Estimates for ideal, clean interfaces

{"compound": "ZrB2(10-11) (P6/mmm) on top of TiS2(0001) (P-3m1)", "method": "ML-predicted r2SCAN+rVV10", "remark": "this method failed a lab check: work of separation", "W_sep [J/m2]": 1.7}
{"compound": "Co(111) (Fm-3m) on top of CaSnO3(0001) (R-3)", "method": "ML-predicted r2SCAN+rVV10", "remark": "this method failed a lab check: work of separation", "W_sep [J/m2]": 0.6}
{"compound": "Re(10-10) (P63/mmc) on top of Ge2As2Te5(0001) (P-3m1)", "method": "ML-predicted r2SCAN+rVV10", "remark": "this method failed a lab check: work of separation", "W_sep [J/m2]": 1.81}
{"compound": "Zr2Si(101) (I4/mcm) on top of NiGe(101) (Pnma)", "method": "ML-predicted r2SCAN+rVV10", "W_sep [J/m2]": 3.35}
{"compound": "Fm-3m Ca(111) on P63/mmc C(0001)", "method": "ML-predicted r2SCAN+rVV10", "W_sep [J/m2]": 0.9}
{"compound": "Fe(100) (Im-3m) on top of B(11-20) (R-3m)", "method": "ML-predicted r2SCAN+rVV10", "remark": "this method failed a lab check: work of separation", "W_sep [J/m2]": 3.8}
{"compound": "ZrC(100) (Fm-3m) on top of InSe(0001) (P63/mmc)", "method": "ML-predicted r2SCAN+rVV10", "remark": "this method failed a lab check: work of separation", "W_sep [J/m2]": 0.52}
{"compound": "TiN(100) (Fm-3m) on top of MgPd(100) (Pm-3m)", "method": "ML-predicted r2SCAN+rVV10", "W_sep [J/m2]": 1.93}